Surrogate-model predictions

Within estimated r2SCAN meta-GGA, Lu diffusing interstitially in zinc-blende boron nitride (F-43m, cubic) (q = +3) is found to have a migration barrier of 2.59 eV.
Bi diffusing interstitially in bulk 2H-molybdenum disulfide (P6_3/mmc, hexagonal) (q = +3) was studied in ML-estimated r2SCAN meta-GGA, where its migration barrier equals 1.57 eV.